According to ML-r²SCAN, with HSE06's ε∞, YB3O6 (C2/m) has a static dielectric constant κ of 7.5.